Estimated by a model fitted to DFT

ML-r2SCAN+rVV10 run on Sc3InN (100)/ScAuSn (100) (remark: this method failed a lab check: work of separation) finished: work of separation = 2.38 J/m²
ML-r2SCAN+rVV10 run on MgGeO3 (11-1)/CsN3 (100) finished: work of separation = 0.77 J/m²
ML-r2SCAN+rVV10 run on Ta3Al2C (110)/MgCu2 (110) finished: work of separation = 3.45 J/m²
ML-r2SCAN+rVV10 run on Pbcn Mo2C(010) on Pm-3m MgAu(111) finished: work of separation = 2.8 J/m²
ML-r2SCAN+rVV10 run on 1T'-MoTe2 (001)/Y2SiO5 (10-1) (remark: this method failed a lab check: work of separation) finished: work of separation = 0.33 J/m²
ML-r2SCAN+rVV10 run on ferroelectric orthorhombic ZrO2 (100)/CaNb2O6 (010) finished: work of separation = 2.13 J/m²
ML-r2SCAN+rVV10 run on V2AlC (0001)/ScGe (001) finished: work of separation = 3.38 J/m²
ML-r2SCAN+rVV10 run on β-W (111)/ThNi2 (0001) finished: work of separation = 5.93 J/m²
ML-r2SCAN+rVV10 run on In (001)/Y2C (10-14) finished: work of separation = 1.81 J/m²
ML-r2SCAN+rVV10 run on TaO2 (100)/PtCoO2 (0001) finished: work of separation = 3.92 J/m²
ML-r2SCAN+rVV10 run on Cmcm BaPd(010) on P4/mmm NbIr(110) finished: work of separation = 1.91 J/m²
ML-r2SCAN+rVV10 run on I4/mmm In(110) on Pm-3m FeNi3(100) finished: work of separation = 2.58 J/m²
ML-r2SCAN+rVV10 run on W(110) on Mo2B(101) (CuAl2 structure) (remark: this method has passed no lab check, and failed one on pairs that react) finished: work of separation = 5.31 J/m²
ML-r2SCAN+rVV10 run on Sc5Ge3 (10-10)/Ti2O (0001) finished: work of separation = 3.63 J/m²
ML-r2SCAN+rVV10 run on Rb2Se3 (110)/CdCl2 (0001) finished: work of separation = 0.22 J/m²
ML-r2SCAN+rVV10 run on YSi (010)/TaAs2 (20-1) finished: work of separation = 2.3 J/m²
ML-r2SCAN+rVV10 run on P63/mcm Zr5Si3(10-10) on Pa-3 MgTe2(110) (remark: this method failed a lab check: work of separation) finished: work of separation = 2.36 J/m²
ML-r2SCAN+rVV10 run on Pt2Ge (10-10)/Ti5Si4 (101) finished: work of separation = 4.01 J/m²
ML-r2SCAN+rVV10 run on IrO2 (101)/HoTl (110) finished: work of separation = 3.89 J/m²
ML-r2SCAN+rVV10 run on BaAg5 (0001)/BaAl2O4 (10-10) (remark: this method failed a lab check: work of separation) finished: work of separation = 1.64 J/m²
ML-r2SCAN+rVV10 run on V3B2 (110)/PdTe (10-10) finished: work of separation = 3.38 J/m²
ML-r2SCAN+rVV10 run on Tc (0001)/LaCuO2 (01-12) (remark: this method failed a lab check: work of separation) finished: work of separation = 1.77 J/m²
ML-r2SCAN+rVV10 run on I4/mmm Y2BiO2(103) on Fm-3m Al(100) finished: work of separation = 1.16 J/m²
ML-r2SCAN+rVV10 run on Pbam Y4C5(110) on I41/a CaZnF4(112) (remark: this method failed a lab check: work of separation) finished: work of separation = 1.82 J/m²
ML-r2SCAN+rVV10 run on TlErS2 (0001)/LaNbO4 (22-1) finished: work of separation = 0.31 J/m²
ML-r2SCAN+rVV10 run on Ni3S2 (10-11)/VH2 (110) finished: work of separation = 2.18 J/m²
ML-r2SCAN+rVV10 run on IrO2 (100)–Re (0001) interface (remark: this method has passed no lab check, and failed one on pairs that react) finished: work of separation = 3.83 J/m²
ML-r2SCAN+rVV10 run on Fm-3m ZrB12(100) on P63/mmc Dy(10-10) finished: work of separation = 4.08 J/m²
ML-r2SCAN+rVV10 run on Au2O3 (110)/Bi2O2Se (103) finished: work of separation = 2.23 J/m²
ML-r2SCAN+rVV10 run on TaB2 (10-11)/Ti3SiC2 (0001) finished: work of separation = 4.58 J/m²
ML-r2SCAN+rVV10 run on MoGe2 (001)/IrGe4 (0001) finished: work of separation = 2.96 J/m²
ML-r2SCAN+rVV10 run on TiAl3 (101)/La10Si8O3 (10-10) finished: work of separation = 2.17 J/m²